BaSrTiF6 (Aea2) was studied in ML-HSE, where its predicted bandgap energy equals 2.61 eV.
C14H13NOS (P21) was studied in ML-HSE, where its predicted bandgap energy equals 3.87 eV.
Within an ML model of an optimally tuned hybrid with spin-orbit coupling, AcBi₂Li₈Nd₂NpO₁₇ (P2₁/c) (remark: 4f levels left out) is found to have a predicted bandgap energy of 3.24 eV.
Within ML-HSE, HfO₆Se₂ (P-3) is found to have a predicted bandgap energy of 5.28 eV.
Cl₁₈Cs₂LiTiTl₆U₂ (Pm) was studied in ML-HSE, where its predicted bandgap energy equals 2.75 eV.
Within ML-HSE, NiRhF5 (C2/c) is found to have a predicted bandgap energy of 3.16 eV.
Within ML-HSE, Ca₅FMn₃Pb₃Sr₅ (I-42m) is found to have a predicted bandgap energy of 0.05 eV.
Hg₂OS (P3m1) was studied in ML-HSE, where its predicted bandgap energy equals 0.00 eV.